These calculated values have been blurred a little, so none is exact.

The entry for the S-doped Ru (101̄3) GB (model 2, expanded site and compressed site both substituted) records the approximate r2SCAN (VASP, on a learned potential's structure, coarse mesh) mean segregation energy ΔE_seg per point defect as about -1.41 eV.
Approximate LDA (VASP, on a learned potential's structure, mesh ang: 32) predicts the mean segregation energy ΔE_seg per point defect for a (101̄3) GB in Ru with C and O interstitials at sites 1 and 2 respectively to be about -0.65 eV.
Next is a Σ9(221) grain boundary in Cu with C in hole 1 and C in hole 2 and C for its roomy atom, where approximate r2SCAN (Ansatz, relaxing) puts the mean segregation energy ΔE_seg per point defect at -1.71 eV.
The approximate r2SCAN result for the mean segregation energy ΔE_seg per point defect of the S-doped Cu Σ3(110) twist GB (interstitial site 1) is -0.6 eV.
Within approximate r2SCAN, the mean segregation energy ΔE_seg per point defect for Cu Σ11(332) GB + O_i (site 1) + S_Cu (tight site) comes to about -0.7 eV.
For the mean segregation energy ΔE_seg per point defect of a Σ7(123) grain boundary in Mo with S at interstitial site 1 and Cl substituted at the loose site, approximate r2SCAN yields about -2.82 eV.
The short answer is that the approximate r2SCAN (Ansatz, on a learned potential's structure, coarse mesh) mean segregation energy ΔE_seg per point defect for the Ru (112̄4) grain boundary with C at interstitial site 2 is -1.2 eV.
The mean segregation energy ΔE_seg per point defect obtained with approximate r2SCAN (Ansatz, relaxing) for a Σ5 twist (100) grain boundary in Cu with S in hole 1 and S for its tight atom is 0.0 eV.
Within approximate r2SCAN (VASP, on a learned potential's structure, coarse mesh), the mean segregation energy ΔE_seg per point defect for the Mo Σ13(510) GB + B_i (site 1) comes to -3.7 eV.
Next is the S-doped Cu Σ3(110) twist GB (interstitial site 1), where approximate r2SCAN (Ansatz, relaxing) puts the mean segregation energy ΔE_seg per point defect at -0.64 eV.
Approximate r2SCAN puts the mean segregation energy ΔE_seg per point defect for the C-doped Mo Σ3(110) twist GB (interstitial site 1) at about -0.4 eV.
